The following values are all machine-learning estimates of the named functional's results, rather than calculations or measurements. Some random noise has been added.

For a system consisting of a film of Ir(111) on In2O3(0001) (corundum type) with 12.7 atoms/nm² of oxygen at the interface (remark: not checked against measurements), the estimated r2SCAN meta-GGA separation energy per unit area (after relaxation, impurity kept on the side that minimizes the energy) is 0.4 J m-2.
Property: segregation energy (negative when the best interface site is more stable than a site inside the semiconductor); system: the Au3Cu/Si(100) heterointerface hosting the sodium interstitial (remark: an idealized interface); estimated r2SCAN meta-GGA value: -2.3 eV.
If you need the interstitial-to-cluster binding energy for an extra hydrogen atom between lattice sites held at the dopant-decorated vacancy Sn2V in diamond-cubic Ge (Fd-3m) (remark: all defects neutral), estimated HSE06 hybrid DFT gives 1.5 eV.
Using estimated HSE06 hybrid DFT, we find that the binding energy (neutral defects, energy cost of separating the pair) for the (Na_{Ge} + Mo_{i}) complex in diamond-cubic germanium is about 2.0 eV.
Estimated r²SCAN+rVV10 | the In(101)/B-terminated aluminium diboride-type VB2(0001) interface after the addition of 4.3e14 fluorine atoms per square centimetre (remark: this method has passed no lab check, and failed one on pairs that react) | work of separation (relaxed, with the impurity staying on whichever surface gives the lower energy) | about 1.8 J m-2
If you need the trapping energy (energy released when the neutral cluster binds one more neutral interstitial) for silicon-I containing one carbon atom in an interstitial position attached to a cluster of two Ge substituted next to a vacancy, estimated HSE06 hybrid DFT gives 5.8 eV.
The estimated r2SCAN meta-GGA prediction for the interface segregation energy of an interface between HfSi and SiGe(100) containing tin at a site normally held by Si (remark: an idealized interface) is about 0.0 eV.
The estimated r2SCAN meta-GGA minimum segregation energy (interface minus semiconductor interior, at the most favourable site) for an interstitial oxygen atom at the interface that Si(111) forms with Au (remark: an idealized interface) is about -0.5 eV.
We report the estimated HSE06 hybrid DFT complex binding energy (neutral defects, positive means attraction) for a B interstitial defect paired with Sc replacing Ge (B_i–Sc_Ge) in zinc-blende GeSi (F-43m, an ordered alloy) as 4.15 eV.
For Al3Sc(111) bonded to B-terminated aluminium diboride-type VB2(0001) with 1.2e15 chlorine atoms per square centimetre in between (remark: this method has passed no lab check, and failed one on pairs that react), the work of adhesion (energy per area to part the interface into relaxed surfaces, leaving the impurity where the energy is lower) expected from estimated r²SCAN+rVV10 is 0.3 J m-2.
